Estimated by a model fitted to DFT

crystal	symmetry	system	theory	remark	result
monoclinic ZrO2	-	Fe_Zr-Te_O pair	ML-estimated HSE06	shallow levels aren't counted	energy of the +5/+4 transition above the valence band top 0.62 eV
alpha-Al2O3	R-3c	Cl_i interstitial beside substitutional Si on the Al sublattice	surrogate HSE06	shallow levels aren't counted	0/-2 thermodynamic level (from VBM) 6.95 eV
crystalline InGaZnO4, with Ga and Zn ordered in rows	-	Sr at a site normally held by Zn directly beside a single O vacancy	surrogate HSE06	-	charge-neutral pair binding energy 0.34 eV
cubic Sc2O3	Ia-3	Se on O's site next to interstitial Li	ML-predicted HSE06	shallow levels aren't counted	transition level above valence band (+5/+3) 0.43 eV
quartz (SiO2)	P3221	nearest-neighbor pair of interstitial Na and a Na atom at an interstitial site	ML-estimated HSE06	-	binding energy (positive if they attract) (Na_i(-1) + Na_i(+1) → Na_i–Na_i(0)) 2.23 eV
SrTiO3	-	diffusing Cd interstitials with charge 0, tetragonal	ML-predicted r2SCAN	-	rate-limiting migration barrier 1.1 eV
diamond cubic Si	-	Pd on Si's site next to interstitial Cr	surrogate HSE06	shallow levels aren't counted	location of ε(+1/0) above the valence band edge 0.36 eV
hafnium(IV) oxide	Pca21	complex of the nitrogen interstitial and the vanadium interstitial	ML-predicted HSE	-	complex binding energy for (N(i)-vanadium(i))′′′ formed from N(i)′ + vanadium(i)′′ (energy released on pairing) 0.3 eV
zircon, ZrSiO4	-	Fe_Si-Y_Zr pair	surrogate HSE06	-	energy lowering upon pairing, Fe_Si(-2) + Y_Zr(-1) → Fe_Si–Y_Zr(-3) -0.58 eV
zinc-blende GaAs	F-43m	La on Ga's site next to interstitial Co	ML-HSE06	-	binding energy in the neutral charge state 0.15 eV
4H-SiC	-	Zn_C substitutional defect adjacent to an interstitial H atom	ML-predicted HSE06	-	binding energy associated with Zn_C(-1) + H_i(+1) → Zn_C–H_i(0) 1.92 eV
diamond-cubic Ge	Fd-3m	vacancy of Ge next to interstitial Cu	ML-predicted HSE06	-	binding energy (positive if they attract) (Fermi level at mid-gap) 1.35 eV